Machine-learning estimates, not calculations

Task: estimate the surrogate HSE06 result for a titanium atom occupying a hafnium site paired with a Be_i interstitial in o-HfO2 in Pca21 (remark: shallow levels aren't counted).
Answer: transition level above valence band (+1/-1) 4.63 eV

Task: estimate the estimated r2SCAN result for Mo_Ge + V_Ge complex carrying total charge -2 in GeO2 in P42/mnm (rutile).
Answer: hopping barrier for long-range diffusion 3.36 eV

Q: What does ML-HSE06 give for Li replacing a Si atom paired with P at a Si site in β-Si3N4?
A: The binding energy (positive if they attract) (Li_Si(-3) + P_Si(-1) → Li_Si–P_Si(-4)) is -0.61 eV.

Task: estimate the estimated HSE06 result for a nearest-neighbor pair of a Ta_W substitution and As on the Se site in 2H-WSe2 (remark: shallow levels aren't counted).
Answer: CBM-referenced depth of ε(-1/-2) 0.65 eV